# ML estimates for real and hypothetical materials (not first-principles results)

NaP$_5$ (Pnma, #62), temperature: 300 by ML-r2SCAN -> lattice contribution to the thermal conductivity at 300 K (directional average, single isotope per element, r2SCAN + BTE) 1.5 W/m-K